Machine-learning estimates, not calculations

compound	theory	remark	work of separation (WoS) [J m⁻²]
LaPb3(111)/Ti5Al2C3(0001)	ML-r2SCAN+rVV10	-	2.73
Cr3C2(101)/Ni(110)	ML-r2SCAN+rVV10	-	4.09
Pd2Si(10-10)/ZnGeAs2(110)	ML-r2SCAN+rVV10	this method failed a lab check: work of separation	1.8
Pt3Si(11-1)/SnS2(0001)	ML-r2SCAN+rVV10	this method failed a lab check: work of separation	0.9
HfMo2(110)/α-W(100)	ML-r2SCAN+rVV10	-	5.81
MgCu2(110)/Al(110)	ML-r2SCAN+rVV10	-	3.14
Nb3Au(100)/Ti2InN(0001)	ML-r2SCAN+rVV10	-	4.6
CuAl2(110)/AlInAs2(001) [zincblende (100)]	ML-r2SCAN+rVV10	this method failed a lab check: work of separation	1.17
SrO(100)/FeSe2(101)	ML-r2SCAN+rVV10	-	0.48
P-6m2 WC(11-20) on Pm-3m RuAl(110)	ML-r2SCAN+rVV10	-	4.56
Ta(111)/TiAl(001)	ML-r2SCAN+rVV10	-	4.22
NiSb2(010)/AlN(11-20)	ML-r2SCAN+rVV10	this method failed a lab check: work of separation	1.12